A fitted model's guesses for materials that may not exist.

According to ML-r²SCAN+U shifted to the HSE06 gap, NaBi(SO4)2 (space group R-3) has an E_onset (direct absorption, α = 1/μm) of 5.86 eV.
According to ML-r²SCAN+rVV10 shifted to the HSE06 gap, monoclinic SnSi2Te6 (space group C2/c, #15) has an E_onset (direct absorption, α = 1/μm) of 1.04 eV.
At the ML-r²SCAN+rVV10 shifted to the HSE06 gap level, C2H8In3NSb3Se8 (space group Aem2) shows an E_onset (direct absorption, α = 1/μm) of 2.14 eV.
According to ML-r²SCAN shifted to the HSE06 gap, double perovskite La2MgIrO6 has an E_onset (direct absorption, α = 1/μm) of 1.52 eV.
At the ML-r²SCAN+rVV10 shifted to the HSE06 gap level, triclinic SrY2LuVS8 (space group P-1, #2) shows an E_onset (direct absorption, α = 1/μm) of 1.98 eV.
At the ML-r²SCAN shifted to the HSE06 gap level, AcYOS2 (space group P4/nmm) shows an E_onset (direct absorption, α = 1/μm) of 2.95 eV.
According to ML-r²SCAN shifted to the HSE06 gap, trigonal Ag3Ca2CdF9 (space group P-3m1, #164) has an E_onset (direct absorption, α = 1/μm) of 4.76 eV.
At the ML-r²SCAN shifted to the HSE06 gap level, CuFeCr4Se4Te4 (space group F-43m) shows an E_onset (direct absorption, α = 1/μm) of 0.89 eV.
According to ML-r²SCAN shifted to the HSE06 gap, monoclinic NaY(SO4)2 (space group Pm, #6) has an E_onset (direct absorption, α = 1/μm) of 7.77 eV.
According to ML-r²SCAN+U+rVV10 shifted to the HSE06 gap, Cs2MnCl6 (space group Fm-3m) has an E_onset (direct absorption, α = 1/μm) of 2.49 eV.
At the ML-r²SCAN shifted to the HSE06 gap level, orthorhombic RbNa2ZnF5 (space group Immm, #71) shows an E_onset (direct absorption, α = 1/μm) of 8.00 eV.
According to ML-r²SCAN shifted to the HSE06 gap, cubic KFr2CrH6 (space group Fm-3m, #225) has an E_onset (direct absorption, α = 1/μm) of 4.85 eV.